CaSiPdPt3 in P4/mmm by ML-DFT-r2SCAN -> plasma frequency 4.21 eV
amorphous Si28.7Ga10.1O38.6N22.6 by ML-r2SCAN+rVV10 (remark: a learned potential made the glass) -> density 3.17 g/cm³
Ra2Sc2O5 in C2/c, (110) surface, from the bulk band edges by ML-DFT-HSE06 -> ionization energy 5.19 eV
Mg4Si2O7(OH)2 in Imm2, (130) surface, from the bulk band edges by ML-r2SCAN+rVV10 -> ionization energy 6.71 eV
junction between La0.5Y0.5Al0.5Sc0.5O3 and lead titanate (substrate: KTaO3(001)) by an ML model of a dielectric-dependent hybrid + SOC (remark: this method failed a lab check) -> hole barrier from the first layer into the second -1.22 eV
CaNi2O3 (calcium nickel oxide) in Immm, (101) surface, from the bulk band edges by ML-DFT-HSE06 -> ionization energy 4.04 eV
junction between Cd0.5625Mg0.4375S0.375Se0.625 and In0.625Al0.375P0.6875Sb0.3125 (substrate: InP(001)) by ML-HSE06 + SOC (remark: this method failed a lab check) -> hole barrier from the first layer into the second -1.44 eV
Y2Pd4InP3 (yttrium palladium indium phosphide) in P-4m2 by ML-DFT-r2SCAN -> bulk modulus 129 GPa
Y7SbTe4C4 in Pnnm by ML-r2SCAN+rVV10 -> estimated band gap 0.00 eV
BiNbO5 in Cc, (110) surface by ML-DFT-r2SCAN -> ionization energy 7.30 eV
KMg2V4Si8O24 in P2 by ML-DFT-r2SCAN -> estimated band gap 0.00 eV
Cu6TiO8 (copper titanium oxide) in Pm by ML-DFT-r2SCAN -> electronic permittivity by r2SCAN 6.86
Ba6Au2P (barium gold phosphide) in C2/m by ML-r2SCAN+rVV10 -> formation energy -0.65 eV/atom
single-layer bismuth oxyiodide/tantalum diselenide by ML-r2SCAN+rVV10 -> unrelaxed work of separation 0.24 J/m²
erbium bismuthide/gallium arsenide (110) metal-semiconductor junction by ML-DFT-r2SCAN -> interface energy 0.09 J/m²
Sc2AlN3 in Pmn21 by ML-DFT-r2SCAN -> electronic permittivity 7.22
amorphous Hf56La44 oxynitride with 28% N by ML-r2SCAN with HSE06's shift (remark: a learned potential made the glass; this method failed a lab check) -> estimated Tauc gap 3.57 eV
TiMo4PtO16 (titanium molybdenum platinum oxide) in C2/m by ML-r2SCAN and r2SCAN+rVV10 -> electronic permittivity 5.02
PrPtSb2 (praseodymium platinum antimonide) in P4/nmm, (102) surface by ML-r2SCAN+rVV10 -> work function 4.14 eV
YCaPd4Si4 in Pmma, (013) surface by ML-DFT-r2SCAN -> work function 4.04 eV
Al2Se3 (aluminum selenide) in P42/m, (001) surface, from the bulk band edges by ML-DFT-HSE06 -> ionization energy 6.51 eV
V6Zn in Pmn21 by ML-DFT-r2SCAN -> mean linear thermal expansion at 300 K 9.2 ppm/K
K2BaPa2O7 in I4/mmm by ML-DFT-HSE06 -> electronic permittivity 3.43
Li3AlF6 (lithium aluminum fluoride) in R3, (02-21) surface, from the bulk band edges by ML-DFT-r2SCAN -> ionization energy 9.57 eV